formula & method & remark & electron barrier [eV] \\
\hline
ilmenite-type CaSnO₃ (0001) covered by CrB-type TaB (001) & ML-r2SCAN+rVV10 with HSE06 band edges & this method failed a lab check & -0.11 \\
trigonal Sm₂O₂S (0001) covered by tetragonal Sn (100) & ML-r2SCAN+rVV10 with HSE06 band edges & this method failed a lab check; 4f levels left out & 1.42 \\
TiO₂ (100) (P4₂/mnm) covered by cubic ZrRh₃ (100) & ML-r2SCAN+rVV10 with HSE06 band edges & this method failed a lab check & 0.51 \\
Fm-3m TiC(100) on I-42d CuAlS2(101) & ML-r2SCAN+rVV10 with HSE06 band edges & this method failed a lab check & 2.02 \\
low-BaSi₂O₅ (100) covered by B2 NdZn (110) & ML-r2SCAN+rVV10 with HSE06 band edges & this method failed a lab check; 4f levels left out & 0.79 \\
Pnma Ni2Si(101) on Pnma NdBO3(011) & ML-r2SCAN+rVV10 with HSE06 band edges & this method failed a lab check; 4f levels left out & 3.27 \\
Fm-3m TiN(100) on P63/mmc WS2(0001) & ML-r2SCAN+rVV10 with HSE06 band edges & this method failed a lab check & 0.26 \\
P4/mmm NbRu(111) on Ibam SiS2(110) & ML-r2SCAN+rVV10 with HSE06 band edges & this method failed a lab check & 1.53 \\
Pm-3m YZn(100) on Fd-3m CoCr2O4(100) & ML-r2SCAN+rVV10 with HSE06 band edges & this method failed a lab check & 1.62 \\
rhombohedral CuAlO₂ (011̄2) covered by monoclinic MoTe₂ (001) & ML-r2SCAN+rVV10 with HSE06 band edges & this method failed a lab check & 2.25 \\
I4/mmm In(101) on R-3m YOF(0001) & ML-r2SCAN+rVV10 with HSE06 band edges & this method failed a lab check & 2.75 \\
P63/mmc V2AlC(0001) on P21/c La2Si2O7(001) & ML-r2SCAN+rVV10 with HSE06 band edges & this method failed a lab check & 2.54 \\